# Values estimated by a neural network for materials that may not exist

VAu₂Ge₂ (space group I4/mmm, #139) by ML-r2SCAN → unscreened plasma energy of free electrons 4.17 eV
CaRhIrGa2 (space group I-4m2) by ML-r2SCAN → unscreened plasma energy of free electrons 2.79 eV
TiWRh₆ (space group P4/mmm, #123) by ML-r2SCAN → unscreened plasma energy of free electrons 5.54 eV
CaAu2Ga6 (space group P4/mmm) by ML-r2SCAN → unscreened plasma energy of free electrons 7.07 eV